Machine-learning estimates, not calculations

surrogate r2SCAN gives Cr migration by the interstitial mechanism in Ge (Fd-3m) (diamond-cubic, charge +3) a migration barrier of 0.96 eV.
ML-estimated HSE06 gives the Cl-N pair (Cl_P–N_P) in zinc-blende indium monophosphide (#216) a binding energy of the complex (positive means attraction) for (Cl_P-N_P)^2+ from Cl_P^2+ + N_P^0 of 0.11 eV.
ML-predicted HSE06 gives migration of the Mo interstitial in bixbyite diindium trioxide (q = +3) a migration barrier of 1.81 eV.
surrogate HSE06 predicts that migration of the K interstitial in tetragonal zirconium(IV) oxide (q = +1) has a migration barrier of 1.39 eV.
ML-HSE06 gives the Na-Ta pair (Na_Hf–Ta_Hf) in monoclinic hafnium(IV) oxide (remark: shallow levels aren't counted) a (2-/3-) level relative to the valence band maximum of 5.26 eV.
ML-predicted HSE06 gives the Si-Y pair (Si_Al–Y_La) in rhombohedral lanthanum aluminium oxide (remark: shallow levels aren't counted) a (2+/+) level relative to the valence band maximum of 0 eV.
estimated HSE06 gives In on Al's site next to Re on Al's site in alpha-Al2O3 (R-3c) a binding energy of the complex (positive means attraction) for (In_Al-Re_Al)^2+ from In_Al^0 + Re_Al^2+ of 0.07 eV.
surrogate r2SCAN gives migration of the Ta interstitial in 3C-carborundum (q = +2) a migration barrier of 1.98 eV.
ML-estimated HSE06 gives the Mg-vacancy pair (Mg_Ga–V_Ga) in wurtzite gallium mononitride a binding energy of the complex (positive means attraction) for neutral pair from neutral constituents of 1.15 eV.
surrogate HSE06 gives the Ba-N pair (Ba_Zr–N_O) in ordered Hf0.5Zr0.5O2 (#7) (alloy with ordered site occupancy) (remark: shallow levels aren't counted) a (3+/+) level relative to the valence band maximum of 1.71 eV.
surrogate HSE06 predicts that the Nb-F pair (Nb_Si–F_i) in alpha-quartz silicon(IV) oxide (#154) has a binding energy of the complex (positive means attraction) for neutral pair from neutral constituents of 4.58 eV.
ML-estimated HSE06 gives the Re-H pair (Re_Si–H_i) in HfSiO4 (hafnium(IV) silicate) (#141) (remark: shallow levels aren't counted) a (0/-) level relative to the valence band maximum of 5.02 eV.